Approximate values from a learned model for materials that may not exist (not first-principles results).

When the junction between SiGe (25% Ge) and SiGe (87.5% Ge), pseudomorphic on Ge0.96875Sn0.03125(001) is calculated with ML-HSE06 + SOC (remark: this method failed a lab check), the electron barrier from the first layer into the second is 0.58 eV. We ran ML-HSE06 + SOC on In0.625Al0.375As/AlP0.25Sb0.75 on Zn0.125Cd0.875Se(001) (remark: this method failed a lab check) and found that its electron barrier from the first layer into the second is 0.59 eV. We ran ML-HSE06 + SOC on the junction between InGaAs (12.5% In) and GaPSb (68.75% Sb), pseudomorphic on In0.375Al0.625As(001) (remark: this method failed a lab check) and found that its electron barrier from the first layer into the second is 0.60 eV. We ran ML-HSE06 + SOC on the junction between GaAs and In0.5625Ga0.4375As0.0625P0.9375, pseudomorphic on InP(110) (remark: this method failed a lab check) and found that its electron barrier from the first layer into the second is 0.23 eV. We ran ML-HSE06 + SOC on the junction between ZnS0.375Se0.3125Te0.3125 and InGaAs (56.25% In), pseudomorphic on GaSb(001) (remark: this method failed a lab check) and found that its electron barrier from the first layer into the second is -0.73 eV. When the junction between AlAsSb (68.75% Sb) and GaAs, pseudomorphic on InP(001) is calculated with ML-HSE06 + SOC (remark: this method failed a lab check), the electron barrier from the first layer into the second is -0.64 eV. When the junction between HgCdTe (50% Hg) and InSb, pseudomorphic on Hg0.625Mg0.375Te(001) is calculated with ML-HSE06 + SOC (remark: this method failed a lab check), the electron barrier from the first layer into the second is 0.08 eV. When ZnO/In0.125Al0.5625Ga0.3125N on Al0.4375Ga0.5625N(10−10) is calculated with ML-HSE06 + SOC (remark: this method failed a lab check), the electron barrier from the first layer into the second is 0.58 eV. We ran ML-HSE06 + SOC on the junction between HgMgSe (37.5% Hg) and AlAsSb (75% Sb), pseudomorphic on Cd0.125Mg0.875Se(110) (remark: this method failed a lab check) and found that its electron barrier from the first layer into the second is 0.92 eV. We ran ML-HSE06 + SOC on the junction between In0.125Al0.875As0.375P0.625 and Si, pseudomorphic on GaAs(001) (remark: this method failed a lab check) and found that its electron barrier from the first layer into the second is -0.48 eV. We ran ML-HSE06 + SOC on the junction between In0.3125Ga0.6875As0.4375Sb0.5625 and In0.3125Al0.6875As0.0625P0.9375, pseudomorphic on AlSb(001) (remark: this method failed a lab check) and found that its electron barrier from the first layer into the second is 0.27 eV. When the junction between Al0.75Ga0.25As0.6875Sb0.3125 and InAlAs (37.5% In), pseudomorphic on InP(001) is calculated with ML-HSE06 + SOC (remark: this method failed a lab check), the electron barrier from the first layer into the second is -0.20 eV. We ran ML-HSE06 + SOC on the junction between In0.3125Al0.3125Ga0.375P and In0.125Ga0.875As0.6875Sb0.3125, pseudomorphic on GaAs(001) (remark: this method failed a lab check) and found that its electron barrier from the first layer into the second is -0.19 eV. We ran ML-HSE06 + SOC on Al0.6875Ga0.3125As/In0.1875Ga0.8125As0.3125P0.6875 on GaAs(110) (remark: this method failed a lab check) and found that its electron barrier from the first layer into the second is -0.12 eV. When the junction between InAsP (81.25% P) and GaAsSb (6.25% Sb), pseudomorphic on InP(001) is calculated with ML-HSE06 + SOC (remark: this method failed a lab check), the electron barrier from the first layer into the second is -0.05 eV. We ran ML-HSE06 + SOC on the junction between In0.5Ga0.5As0.9375Sb0.0625 and Zn0.1875Cd0.3125Mg0.5Se, pseudomorphic on InP(001) (remark: this method failed a lab check) and found that its electron barrier from the first layer into the second is 0.58 eV. When the junction between AlSb and HgCdSe (43.75% Hg), pseudomorphic on InP(001) is calculated with ML-HSE06 + SOC (remark: this method failed a lab check), the electron barrier from the first layer into the second is -1.35 eV. When the junction between AlPSb (6.25% Sb) and AlAsP (25% P), pseudomorphic on GaAs(001) is calculated with ML-HSE06 + SOC (remark: this method failed a lab check), the electron barrier from the first layer into the second is 0.30 eV. When the junction between InAs and In0.75Ga0.25As0.75Sb0.25, pseudomorphic on GaSb(001) is calculated with ML-HSE06 + SOC (remark: this method failed a lab check), the electron barrier from the first layer into the second is 0.10 eV. When the junction between InGaSb (31.25% In) and AlGaSb (6.25% Al), pseudomorphic on InAs0.0625P0.9375(110) is calculated with ML-HSE06 + SOC (remark: this method failed a lab check), the electron barrier from the first layer into the second is 0.19 eV. When GaP0.25Sb0.75/In0.875Al0.125P on Si0.03Ge0.97(110) is calculated with ML-HSE06 + SOC (remark: this method failed a lab check), the electron barrier from the first layer into the second is 0.02 eV. We ran ML-HSE06 + SOC on the junction between Al0.4375Ga0.5625As0.4375P0.5625 and AlInSb (62.5% Al), pseudomorphic on GaAs(001) (remark: this method failed a lab check) and found that its electron barrier from the first layer into the second is -0.17 eV. We ran ML-HSE06 + SOC on the junction between Hg0.25Cd0.6875Mg0.0625Te and Zn0.0625Mg0.9375S0.4375Te0.5625, pseudomorphic on GaSb(001) (remark: this method failed a lab check) and found that its electron barrier from the first layer into the second is 0.98 eV. When the junction between AlAsSb (87.5% Sb) and In0.3125Ga0.6875As0.1875Sb0.8125, pseudomorphic on InP(001) is calculated with ML-HSE06 + SOC (remark: this method failed a lab check), the electron barrier from the first layer into the second is -0.31 eV.